Estimated by a model fitted to DFT

* alpha-quartz germanium dioxide, Zn replacing Ge neighboring Ga replacing Ge: ML-estimated HSE (remark: shallow levels aren't counted) charge-state transition level (0/-) under the CBM 3.71 eV